Surrogate-model predictions.

- Fm-3m NdSe(100) on F-43m ZnSe(110): ML-r2SCAN+rVV10 with HSE06 band edges (remark: this method failed a lab check; 4f levels left out) electron barrier 0.5 eV